- GaRu15Sb16 in R-3: ML-r2SCAN heat of formation -0.15 eV/atom
- MnLu2ZnO6 in Cm: ML-r²SCAN+U heat of formation -2.88 eV/atom
- Be2CdMgTe4 in Pc: ML-r²SCAN+rVV10 heat of formation -0.58 eV/atom
- TaNb31Ge15B in Cm: ML-PBEsol heat of formation -0.52 eV/atom
- Ru14Ga10In7Sc2Mg3 in Fm-3m: ML-r2SCAN heat of formation -0.29 eV/atom
- Ti8AgN7 in P4_332: ML-r2SCAN heat of formation -1.66 eV/atom
- Rh4Pt2Sn3Y2La4 in Immm: ML-r2SCAN heat of formation -0.96 eV/atom
- Co9Ni4Ir2Pd9 in P-6m2: ML-r2SCAN heat of formation 0.03 eV/atom
- Rh6Y2SiB in Fm-3m: ML-r2SCAN heat of formation -0.90 eV/atom
- K2TeCl6 in Fm-3m: ML-r2SCAN heat of formation -1.47 eV/atom
- Pb4PtCu3Dy4 in P-62m: ML-r2SCAN heat of formation -0.58 eV/atom
- V4Sc2O13 in C2/m: ML-r²SCAN+U heat of formation -2.76 eV/atom